Q: What does ML-r²SCAN with HSE06 band edges give for a F self-interstitial in Ca(BF₄)₂ (calcium tetrafluoroborate) in C2/m (remark: further charges may be stable)?
A: The (0/-) level relative to the valence band maximum is 3.41 eV.

Task: estimate the ML-r²SCAN with HSE06 band edges result for Ni on Al's site in AgAlSeS in Cc (remark: further charges may be stable).
Answer: (0/-) level relative to the valence band maximum 1.05 eV

Task: estimate the ML-HSE06 result for S vacancy in TaVAs2S8 in C2/m (remark: further charges may be stable).
Answer: (0/-) level relative to the valence band maximum 0.80 eV

Task: estimate the ML-DD-RSH-CAM result for Mg incorporated on the Y sublattice in Y₂O₃ (yttrium oxide) in Ia-3 (remark: further charges may be stable).
Answer: (0/-) level relative to the valence band maximum 2.25 eV

Q: What does ML-r²SCAN with HSE06 band edges give for Ba vacancy in Ba3GeO4 in Cmmm (remark: further charges may be stable)?
A: The (0/-) level relative to the valence band maximum is 0.35 eV.

Q: What does ML-r²SCAN with HSE06 band edges give for C incorporated on the O sublattice in Ti₃O₃N₂ in Cm (remark: further charges may be stable)?
A: The (0/-) level relative to the valence band maximum is 1.58 eV.

Q: What does ML-r²SCAN with HSE06 band edges give for Fe incorporated on the Ca sublattice in CaB₄S₇ in Pmn2₁ (remark: further charges may be stable)?
A: The (0/-) level relative to the valence band maximum is 2.64 eV.

Task: estimate the ML-HSE06 result for Cr incorporated on the Sn sublattice in Sn₃TiO₈ in Immm (remark: further charges may be stable).
Answer: (0/-) level relative to the valence band maximum 1.40 eV

Task: estimate the ML-HSE06 result for C incorporated on the As sublattice in Mg₅BaAs₄ in P-3m1 (remark: further charges may be stable).
Answer: (0/-) level relative to the valence band maximum 0.05 eV

Q: What does ML-HSE06 give for a N antisite on the Ga site in ordered Sc₀.₂₅Ga₀.₇₅N in Cm (remark: further charges may be stable)?
A: The (0/-) level relative to the valence band maximum is 2.43 eV.

Task: estimate the ML-HSE06 result for a Sn-site vacancy in Sn₄Cd₆HfO₁₆ in Cm (remark: further charges may be stable).
Answer: (0/-) level relative to the valence band maximum 1.65 eV

Task: estimate the ML-r²SCAN with HSE06 band edges result for Li incorporated on the Zn sublattice in ZnCaO₂ in Pnma (remark: further charges may be stable).
Answer: (0/-) level relative to the valence band maximum 0.59 eV

Task: estimate the ML-r²SCAN with HSE06 band edges result for Nb on U's site in K3U2AgO8 in I4/mmm (remark: further charges may be stable).
Answer: (0/-) level relative to the valence band maximum 1.11 eV

Task: estimate the ML-r²SCAN with HSE06 band edges result for Ru incorporated on the K sublattice in KLaC₂O₆ in C2/c (remark: further charges may be stable).
Answer: (0/-) level relative to the valence band maximum 4.55 eV

Q: What does ML-r²SCAN+rVV10 with HSE06 band edges give for As incorporated on the S sublattice in SnGeS₃ in P2₁/c (remark: further charges may be stable)?
A: The (0/-) level relative to the valence band maximum is 0.45 eV.

Q: What does ML-r²SCAN with HSE06 band edges give for N incorporated on the S sublattice in In₂CsS₃ in R-3m (remark: further charges may be stable)?
A: The (0/-) level relative to the valence band maximum is 1.08 eV.

Q: What does ML-HSE06 give for F vacancy in CuClF in P4/nmm (remark: further charges may be stable)?
A: The (0/-) level relative to the valence band maximum is 2.61 eV.

Task: estimate the ML-r²SCAN with HSE06 band edges result for Ge incorporated on the Os sublattice in Os₃RuP₈ in P2/m (remark: further charges may be stable).
Answer: (0/-) level relative to the valence band maximum 0.82 eV

Q: What does ML-DD-RSH-CAM give for Li incorporated on the Be sublattice in SnBeAsP in I2₁2₁2₁ (remark: further charges may be stable)?
A: The (0/-) level relative to the valence band maximum is 0.01 eV.

Q: What does ML-r²SCAN with HSE06 band edges give for C incorporated on the N sublattice in Be₆ThH₂N₆ in P2₁/c (remark: further charges may be stable)?
A: The (0/-) level relative to the valence band maximum is 1.29 eV.

Task: estimate the ML-DD-RSH-CAM result for Mg incorporated on the Ga sublattice in ordered In₀.₇₅Ga₀.₂₅N in Cm (remark: further charges may be stable).
Answer: (0/-) level relative to the valence band maximum 0.07 eV

Q: What does ML-HSE06 give for N incorporated on the S sublattice in stannite SnBeCu₂S₄ (remark: further charges may be stable)?
A: The (0/-) level relative to the valence band maximum is 0.49 eV.

Task: estimate the ML-DD-RSH-CAM result for a Se-site vacancy in Cu₂SrSe₂ in Pnma (remark: further charges may be stable).
Answer: (0/-) level relative to the valence band maximum 1.85 eV

Task: estimate the ML-HSE06 result for Sr incorporated on the Cs sublattice in AlHgCsSe₃ in Cmm2 (remark: further charges may be stable).
Answer: (0/-) level relative to the valence band maximum 2.04 eV

Task: estimate the ML-r²SCAN with HSE06 band edges result for Cl incorporated on the O sublattice in β-zinc molybdate (remark: further charges may be stable).
Answer: (0/-) level relative to the valence band maximum 3.43 eV

Q: What does ML-HSE06 give for Sb vacancy in Ba3MgSb2O9 in P63/mmc (remark: further charges may be stable)?
A: The (0/-) level relative to the valence band maximum is 1.94 eV.

Q: What does ML-HSE06 give for N incorporated on the Se sublattice in AlMg₂CuSe₄ in I-42m (remark: further charges may be stable)?
A: The (0/-) level relative to the valence band maximum is 0.72 eV.

Task: estimate the ML-DD-RSH-CAM result for a Ca antisite on the Cd site in Cd₃CaSiN₄ in I4₁/a (remark: further charges may be stable).
Answer: (0/-) level relative to the valence band maximum 2.48 eV

Q: What does ML-HSE06 give for Pm on Cu's site in Cu3SbS3 in P212121 (remark: further charges may be stable; 4f levels left out)?
A: The (0/-) level relative to the valence band maximum is 1.65 eV.

Task: estimate the ML-HSE06 result for Nb incorporated on the Zr sublattice in ZrS₂ (zirconium disulfide) in P-3m1 (remark: further charges may be stable).
Answer: (0/-) level relative to the valence band maximum 1.47 eV

Q: What does ML-r²SCAN with HSE06 band edges give for C incorporated on the O sublattice in α-BaSnP₂O₈ (remark: further charges may be stable)?
A: The (0/-) level relative to the valence band maximum is 3.55 eV.

Task: estimate the ML-r²SCAN+rVV10 with HSE06 band edges result for Mg on Al's site in InGaAlSb3 in Imm2 (remark: further charges may be stable).
Answer: (0/-) level relative to the valence band maximum 0.01 eV